README: all listed values are machine-learned estimates of what the stated method would give and should not be cited as calculations or measurements. Some random noise has been added.

The ML-predicted HSE06 data give the association energy (energy released on pairing, with all species neutral) for a defect pair in wurtzite BeO with interstitial Zn next to Cr substituting for Be as 0.54 eV.
With ML-predicted r2SCAN, the work of separation (relaxed separated slabs minus the joined interface, per unit area, with the impurity on its preferred side) for Au(111) on LiTaO3(10-10) (lithium niobate structure) with 4.3e14 H atoms per square centimetre where the two meet (remark: not checked against measurements) is about 0.11 J/m2.
The ML-predicted HSE06 number for the neutral-state binding energy of the nearest-neighbour pair of one Sb atom in place of a host Se atom and an extra Mo atom between lattice sites in zinc-blende ZnSe is about 3.1 eV.
With the ML-predicted r2SCAN functional, the relaxed work of separation for Pb(001) on Al-ended 211 MAX-type Ti2AlN(0001) with Mg at 0.57 monolayer coverage between them (remark: not checked against measurements) works out to 0.94 J/m2.
The ML-predicted r2SCAN+rVV10 result for the relaxed work of separation of Ir(111)/M′-fergusonite-type YTaO4(010) with an amount of H equivalent to 1/2 ML between film and substrate (remark: this method failed a lab check: a work of adhesion's change between two substrates) is about 0.75 J/m².
ML-predicted HSE06 | an interstitial Ag atom paired with Cd substituting for Y at nearest-neighbour distance in bixbyite Y2O3 | binding energy (drop in energy from two distant neutral defects to one neutral pair) | about 5.2 eV
ML-predicted r2SCAN energy of segregation (dopant at the optimal interface site minus dopant in the semiconductor) for the Li interstitial at the Si3Ge(001) face beneath a layer of amorphous Ta0.8B0.2O2.3 (remark: an idealized interface; a learned potential made the glass): -3.1 eV.
Estimated trap binding energy (last interstitial only, all species neutral, positive if trapped) for the complex formed when F at an interstitial site joins a monovacancy with one Al substituted in its first shell in Ge (Fd-3m) (ML-predicted HSE06): about 2.0 eV.
The ML-predicted HSE06 prediction for the association energy (energy released on pairing, with all species neutral) of the Nb_Ge substitutional defect adjacent to substitutional Mn on the Ge site in SiGe (F-43m) is about 1.32 eV.
Entry for Ge with Zr occupying one Ge site sitting right next to Mg at a site normally held by Ge (remark: all defects neutral): ML-predicted HSE06 defect-pair binding energy = 1.9 eV.
For Bi occupying one Si site at the interface that Si(001) forms with Sr (remark: an idealized interface), the segregation energy (dopant energy at the best interface site minus that inside the semiconductor) at the ML-predicted r2SCAN level of theory is -2.0 eV.
Question: For the Ta_i defect at the buried interface of Ta2C-covered Si(001) (remark: an idealized interface), what is the energy of segregation (dopant at the optimal interface site minus dopant in the semiconductor) in ML-predicted r2SCAN? Answer: -2.08 eV.
Note on the nearest-neighbour pair of substitutional Ti on the Si site and Ag at an interstitial site in Si: binding energy (neutral pair relative to its separate neutral parts, positive if bound) with ML-predicted HSE06 is 2.63 eV.
Here the stepwise interstitial binding energy for the Au interstitial added to the dopant-decorated vacancy Zn4V in germanium (remark: all defects neutral) is given by ML-predicted HSE06 as 4.1 eV.
The entry for the Bi(0001)/AlN(10-10) (wurtzite structure) boundary decorated with 8.3e14 O atoms per square centimetre (remark: this method failed its lab check) records the ML-predicted r2SCAN+rVV10 work of separation after relaxation as 1.59 J/m².
Within the ML-predicted r2SCAN+rVV10 approximation, the interfacial work of separation (both surfaces relaxed, impurity retained by the one that binds it more strongly) for Ta(110) in contact with M′-fergusonite-type YTaO4(010) across an interface containing 1.0e15 F atoms per square centimetre (remark: this method failed a lab check: a work of adhesion's change between two substrates) takes the value about 0.9 J/m2.
